# Predictions of a model fitted to DFT for real and hypothetical materials

Compound; Symmetry; Functional; Estimated bandgap [eV]
cubic Co6Pa12Te26S13; P4_332; ML-r2SCAN+rVV10; 0.14
tetragonal ScSnS (scandium tin sulfide); P4/nmm; ML-DFT (r2SCAN); 0.00
cubic La-Mg-Ag-In compound LaMgAgIn; F-43m; ML-DFT (r2SCAN); 0.00
rhombohedral Sc4Ga3N7 (scandium gallium nitride); R-3; ML-DFT (r2SCAN); 1.97